Si0.84375Ge0.15625/Si0.5Ge0.5 on Zn0.6875Cd0.3125S(001) was studied in ML-HSE06 + SOC (remark: this method failed a lab check), where its valence band offset ΔEv (positive if lower in the second layer) equals -0.25 eV.